Read every value below as a machine-learned estimate of what the stated method would give, not as a calculation or measurement. Some random noise has been added.

Within the ML-HSE06 approximation, the E_bind for neutral pair from neutral constituents (energy cost of separating the pair) for the As-Ru pair (As_O–Ru_i) in corundum (Al2O3) takes the value 5.40 eV.
Q: What is the ML-HSE06 pair binding energy for neutral defects (isolated defects minus complex) for the Ru_i-F_i complex in cubic Y2O3? A: 3.6 eV.
If you need the binding energy for neutral pair from neutral constituents (> 0 is attractive) for the Mn$_{\mathrm{i}}$–Al$_{\mathrm{Ga}}$ complex in beta-Ga$_2$O$_3$, ML-HSE06 gives 0.9 eV.
For reference, the ML-HSE06 binding energy for neutral pair from neutral constituents (isolated defects minus complex) for S on P's site next to interstitial N in zinc-blende InP (F-43m) is about 1.10 eV.
The entry for As on Sc's site next to Fe on Sc's site in cubic Sc2O3 (Ia-3) records the ML-HSE06 E_b for neutral defects (energy cost of separating the pair) as 0.74 eV.
Entry for Ag on Zn's site next to interstitial Mo in zinc-blende ZnSe (F-43m): ML-HSE06 binding energy (positive if they attract) (between neutral defects) = about 2.73 eV.
Within the ML-HSE06 approximation, the binding energy (positive if they attract) (between neutral defects) for the Cl-Cd pair (Clᵢ–Cd_Si) in sinoite (Si₂N₂O) takes the value about 2.36 eV.
For a system consisting of the Re–W complex (Re(B)–W(B)) in zinc-blende boron arsenide, the ML-HSE06 binding energy (positive if they attract) (between neutral defects) is 0.1 eV.
For Cl on S's site next to interstitial Ru in 2H-WS2 (P63/mmc), the binding energy of the complex for neutral pair from neutral constituents (positive means attraction) expected from ML-HSE06 is -0.13 eV.
The ML-HSE06 data give the pair binding energy (positive if bound) for neutral pair from neutral constituents for the complex formed by a cadmium-on-boron substitution and a sulfur-on-nitrogen substitution in h-BN (P6_3/mmc, No. 194) as 6.7 eV.
Using ML-HSE06, we find that the binding energy (neutral pair from neutral constituents, positive means attraction) for a vacancy of B next to Cr on B's site in h-BN (P63/mmc) is 3.2 eV.
As for a complex of a Zn interstitial and a substitutional In impurity at the Sr site (Zn_i–In_Sr) in tetragonal strontium titanate, the binding energy (positive if they attract) (between neutral defects) with ML-HSE06 comes out at about 2.4 eV.
Using ML-HSE06, we find that the Eb (neutral pair from neutral constituents, positive = bound) for a vacancy of Ga next to Hf on Ga's site in InGaZnO4 (P2/m, an ordered alloy) is about 2.7 eV.
The ML-HSE06 data give the binding energy (neutral defects, positive if bound) for a Te atom occupying an O lattice site paired with interstitial W in tetragonal SnO as -0.51 eV.
The ML-HSE06 result for the binding energy (positive if they attract) (between neutral defects) of the Fe–F complex (Fe_{i}–F_{Se}) in 2H-WSe2 (P6_3/mmc) is 0.8 eV.
Using ML-HSE06, we find that the E_bind (neutral pair from neutral constituents, positive = bound) for a nearest-neighbor O_P–Hf_i pair in ZB indium phosphide is about 1.4 eV.
